# Surrogate-model predictions for real and hypothetical materials (not calculations)

Mg3Sc10Ge3MoN18 [Cm] was studied in ML-r²SCAN, where its electronic permittivity equals 7.68.
Ag2Pd(SO4)2 [P-1] was studied in ML-HSE, where its electronic permittivity equals 3.11.